# Surrogate-model predictions for real and hypothetical materials (not simulated directly)

orthorhombic Sr2CaP2 (space group Pnma), Mg on the Ca site by ML-r²SCAN with HSE06 band edges (remark: further charges may be stable) -> (-/0) defect level above the top of the valence band 2.1 eV
In53Te39Sn8 glass by ML-r²SCAN with HSE06's shift (remark: a learned potential made the glass; this method failed a lab check) -> predicted optical gap E_opt from Tauc extrapolation 0.3 eV
monoclinic CaPd2Ga (space group C2/m) by ML-r²SCAN -> intrinsic resistivity at 300 K 14 μΩ·cm
monoclinic TlIrS4 (space group P2) by ML-r²SCAN -> mh* 1.1 mₑ
triclinic Ca2V16W7S42O7 (space group P-1) by ML-r²SCAN+U, with HSE06's ε∞ -> εs 14
Se57As40Sb3 glass by ML-r²SCAN+D3 (remark: a learned potential made the glass) -> predicted electronic band gap ignoring tail states 1.7 eV
Na2Hf3N4 (space group R-3m) by ML-GGA-PBEsol -> E_form -1.4 eV atom⁻¹
Fm-3m Pt(111) on Pnma Ni2Si(001), fit 2 by ML-r²SCAN+rVV10 (remark: this method failed a lab check) -> work of separation 4.4 J/m2
monoclinic Y3In3Co2Bi6O20 (space group P2_1/c) by ML-r²SCAN+U and HSE06 -> high-frequency dielectric constant 5.0
Cs2O(0001) deposited on GaP(110) by ML-r²SCAN+rVV10 (remark: this method failed a lab check) -> work of separation 0.4 J/m2
orthorhombic Pd5Bi6 (space group Immm), (001) surface plane by an ML model of the study of adsorption in HSE06 (starting from r²SCAN's structures) -> adsorption energy E_ads of N at the HSE06 level 2.2 eV
interface between PdPb and SiO2 by ML-r²SCAN (remark: a learned potential made the glass) -> unrelaxed work of separation 0.0 J/m2
orthorhombic K3Ni4Si4 (space group Immm), neutral Ni vacancy defect, Ni-rich by ML-r²SCAN -> energy of formation 1.2 eV
PbB2O4 (space group Pccn) by ML-r²SCAN -> mh* 1.8 mₑ
orthorhombic Mg6In3N2 (space group Ibca) by ML-HSE -> predicted band gap Eg 0.0 eV
cubic SrNiAs (space group P2_13) by ML-r²SCAN+rVV10 -> free-carrier plasma frequency 1.9 eV
Ca2Si(011)/Sb2Te3(0001) interface, coincidence cell 2 by ML-r²SCAN+rVV10 with HSE06 band edges -> VBO (film − the substrate) 0.3 eV
NiAl(110)/ML ZrS2 by ML-r²SCAN+rVV10 -> unrelaxed work of separation W_sep 0.9 J/m2
Lu3In2Ge10Pd10 (space group Fmmm) by ML-r²SCAN -> intrinsic resistivity at 300 K 59 μΩ·cm
Ga2O3-HfO2-In2O3 glass (molar ratio 33.8:46.2:20) by ML-r²SCAN+rVV10 (remark: a learned potential made the glass) -> formation energy E_f -2.5 eV atom⁻¹
AlAs(110) contacted by Al(100) by ML-r²SCAN+rVV10 with HSE06 band edges (remark: this method failed a lab check) -> n-SBH 0.8 eV
tetragonal Rb2KHfOF5 (space group I4mm) by ML-r²SCAN -> shear modulus μ 17 GPa
tetragonal ScRuSi3 (space group I4mm) by ML-r²SCAN -> intrinsic resistivity at 300 K 34 μΩ·cm
orthorhombic YRhZn (space group Cmcm), diffusion of interstitial Rh, path: the easiest by ML-r²SCAN on a learned potential's paths -> activation barrier for hopping 0.8 eV